Note: every value here is a machine-learned estimate of the named method's result; none was calculated or measured. Some random noise has been added.

The predicted bulk-to-interface transfer energy (dopant energy at the best interface site minus that in the semiconductor) for interstitial Cr at the junction of Nb and Ge(001) (remark: an idealized interface), using surrogate DFT (r2SCAN), is -3.0 eV.
For P substituting for Si in the interfacial region of TiAl2 (relaxed from COD 1528043)/Si(111) (remark: an idealized interface), the interface segregation energy (lowest-energy interface site minus semiconductor bulk site) at the surrogate DFT (r2SCAN) level of theory is -0.9 eV.
As for Te on the Si sublattice at the interface of Rh2Ge on SiGe(001) (remark: an idealized interface), the dopant segregation energy (best interface site relative to the semiconductor interior, negative if the interface is preferred) with surrogate DFT (r2SCAN) comes out at -2.3 eV.
For the Hf interstitial at the junction of La5Si3 and Si(001) (remark: an idealized interface), surrogate DFT (r2SCAN) gives the segregation energy (dopant energy at the best interface site minus that inside the semiconductor) as about -1.7 eV.
Here the segregation energy (minimum dopant energy over interface sites minus its energy within the semiconductor) for an interstitial B atom in the interfacial region of FeB4/SiGe(001) (remark: an idealized interface) is given by surrogate DFT (r2SCAN) as about -4.2 eV.
In surrogate DFT (r2SCAN), the segregation energy (energy change on moving the dopant from inside the semiconductor to its most stable interface site) associated with one Bi atom in place of a host Si atom at the boundary between Si(001) and a film of HfH2 (remark: an idealized interface) is -0.7 eV.
What does surrogate DFT (r2SCAN) give for the interfacial dopant segregation energy of one N atom in place of a host Si atom where Cr3Ge (A15) meets SiGe(001) (remark: an idealized interface)? about -2.4 eV.
